Neither calculated nor measured, every value below is a machine-learned model's estimate of what the named method would find. Some random noise has been added.

Here the segregation energy (energy change on moving the dopant from inside the semiconductor to its most stable interface site) for Be5Au (relaxed from COD 1510596) on Si(001) with Mg on a host lattice site at the interface (remark: an idealized interface) is given by surrogate r2SCAN as -2.33 eV.
Going by surrogate HSE06, the interstitial trapping energy (energy before capture minus energy after, neutral charge states throughout) for an extra Pt atom between lattice sites trapped by a vacancy whose nearest neighbours include one Zn in silicon should be 4.46 eV.
The segregation energy (best interface site versus semiconductor bulk, negative values favour pile-up) for one vanadium atom in an interstitial position at the interface between Sc and Ge(111) (remark: an idealized interface), according to surrogate r2SCAN, is -2.3 eV.
[surrogate HSE06] The binding energy (energy released when two neutral defects form a neutral pair) for a single Pd atom replacing Si and Ni substituting for Si in adjacent positions in the Si (Fd-3m) lattice is 0.8 eV.
If surrogate r2SCAN is used for interstitial Mn in the interfacial region of ErGa2/SiGe(001) (remark: an idealized interface), the resulting interfacial segregation energy is -2.3 eV.
For an extra Ni atom between lattice sites and the Mn_Zn substitutional defect side by side in ZnSe (remark: all defects neutral), we find the surrogate HSE06 pair binding energy to be 1.44 eV.
The surrogate r2SCAN number for the film-substrate work of separation (including relaxation, with the impurity remaining on the surface where it is more stable) of Cr(110) on rock salt-type MgO(110) with H at a dose of 6.7e14 cm^-2 between them (remark: not checked against measurements) is 1.63 J/m2.
Note on substitutional Sn on the Si site at the interface between K (bcc) and Si(111) (remark: an idealized interface): dopant segregation energy (best interface site relative to the semiconductor interior, negative if the interface is preferred) with surrogate r2SCAN is -0.8 eV.
Our surrogate r2SCAN estimate of the relaxed separation work (lower of the values for leaving the impurity on the film or on the substrate) for NiAl(110) on Ta-ended Ta2B(001) (CuAl2 structure) with F at a coverage of 0.58 ML trapped beneath the film (remark: not checked against measurements) is 0.06 J/m2.
Using surrogate r2SCAN, we find that the best-site segregation energy (interface minus semiconductor interior) for the Hf4CuSi4/SiGe(110) interface with a single Zr interstitial (remark: an idealized interface) is -3.9 eV.
According to surrogate HSE06, the binding energy (cost of moving the two defects far apart, all species neutral) for interstitial Ti and one B atom in place of a host Zn atom on neighbouring sites in zinc-blende ZnSe equals 1.5 eV.
Evaluating the segregation energy per dopant atom for the GdSi/Si(110) interface with the Mg-on-Si substitution (remark: an idealized interface) with surrogate r2SCAN gives about -3.2 eV.
Surrogate r2SCAN+rVV10 | In(101) on ZrO2(101) (tetragonal zirconia structure) with N impurities at 7.0e14 cm⁻² between them (remark: this method failed a lab check: a work of adhesion's change between two substrates) | work of separation after relaxation | 0.36 J/m2
For reference, the surrogate r2SCAN dopant segregation energy (best interface site relative to the semiconductor interior, negative if the interface is preferred) for a substitutional Si atom at the Mo (bcc)/Ge(110) interface (remark: an idealized interface) is about -0.6 eV.
Question: For an interface holding C at a coverage of 3/4 ML between In(101) and Hf-ended HfB2(0001) (aluminium diboride structure) (remark: not checked against measurements), what is the relaxed separation energy per unit area in surrogate r2SCAN? Answer: about 2.3 J/m².
Within surrogate r2SCAN, the interfacial segregation energy for Be at a site normally held by Ge placed at the amorphous Lu0.8Nb0.2O1.7-on-Ge(001) interface (remark: an idealized interface; a learned potential made the glass) comes to about -2.17 eV.
Next is Ca(001) on Ga2O3(100) (β-gallia structure) with a sheet density of 5.7e14 Mg atoms per cm² between them (remark: this method failed a lab check: a work of adhesion's change between two substrates), where surrogate r2SCAN+rVV10 puts the relaxed work of separation (impurity left on the energetically preferred surface) at about 1.61 J/m2.
Result for the Ge_Mo substitutional defect and one Sn atom in place of a host Mo atom on neighbouring sites in monolayer MoS2, surrogate HSE06 level, neutral complex binding energy: 0.8 eV.
